Surrogate-model predictions

| compound | space group | system | functional | result |
|---|---|---|---|---|
| InGaZnO4 | P2/m | Cd at a site normally held by Ga in the first coordination shell of one Re atom in place of a host Zn atom, an ordered alloy | ML-predicted HSE06 | energy released by the reaction Cd_Ga(-1) + Re_Zn(+2) → Cd_Ga–Re_Zn(+1) 0.81 eV |
| diamond | - | 1NN complex of the Be_C substitutional defect with an interstitial N atom | estimated HSE06 | complex binding energy for total charge -2 0.78 eV |
| alpha-quartz SiO2 | - | nearest-neighbor pair of a Sn_Si substitution and As in place of one O atom | ML-predicted HSE06 | binding energy (positive if they attract) (As_O(+3) + Sn_Si(0) + h⁺ → As_O–Sn_Si(+4)) 3.1 eV |
| SiGe, ordered as zinc blende (the real alloy is random) | - | vacancy of Si next to interstitial K | ML-predicted HSE06 | binding energy (positive if they attract) (between neutral defects) 1.59 eV |
| monoclinic ZrO2 | - | single La atom replacing Zr immediately neighbouring Si on the O sublattice | ML-estimated HSE06 | binding energy for all-neutral constituents 3.03 eV |
| ferroelectric orthorhombic HfO2 | - | Ba atom occupying a Hf site paired with an extra, interstitial Na atom | ML-HSE06 | binding energy (positive if they attract) (Ba_Hf(0) + Na_i(+1) → Ba_Hf–Na_i(+1)) 0.38 eV |
| silicon | - | Pt atom occupying a Si site paired with an extra, interstitial Ni atom | ML-HSE06 | E_B (neutral) 0.53 eV |
| zinc-blende GaAs | - | Si occupying one Ga site and one Ti atom in place of a host Ga atom side by side | surrogate HSE06 | binding energy (positive if they attract) (Si_Ga(+1) + Ti_Ga(+1) → Si_Ga–Ti_Ga(+2)) -0.28 eV |
| cubic Sc2O3 | - | Hf occupying one Sc site and substitutional As on the Sc site side by side | ML-estimated HSE06 | binding energy for all-neutral constituents 1.01 eV |
| h-BN | P63/mmc | nearest-neighbour configuration of one P atom in place of a host B atom and the C-on-B substitution | ML-estimated HSE06 | complex binding energy for total charge +1 0.7 eV |
| wurtzite AlN | - | S on N's site next to Y on Al's site | estimated HSE06 | equilibrium binding energy at the conduction band's bottom 0.17 eV |
| wurtzite ZnO | - | Sr at a Zn site paired with a H interstitial | ML-estimated HSE06 | binding energy of the neutral pair 0.23 eV |
| wurtzite GaN | P63mc | H_i interstitial next to an O interstitial | ML-estimated HSE06 | energy gain upon H_i(+1) + O_i(0) → H_i–O_i(+1) 0.94 eV |
| rhombohedral perovskite LaAlO3 | - | Sr at a La site paired with an extra, interstitial Cl atom | estimated HSE06 | binding energy of the pair in charge state 0 0.48 eV |
| β-Ga2O3 | - | B on Ga's site next to N on O's site | ML-estimated HSE06 | binding energy (positive if they attract) (between neutral defects) 0.2 eV |
| bixbyite In2O3 | Ia-3 | Cl_O-P_O pair | surrogate HSE06 | binding energy, neutral complex from neutral partners 1.05 eV |